Learned estimates of DFT results for known or invented materials:

* CsHSeO₄ (space group P2₁/c, no. 14): ML-HSE predicted band gap 6.03 eV